At the ML-r²SCAN+rVV10 level, BaSc₅V₂Te₁₂ in R3̄m shows a bulk modulus K of 32.4 GPa.

At the ML-DFT-PBEsol level, Ca4PS2Br in C2/c shows a bulk modulus K of 47.3 GPa.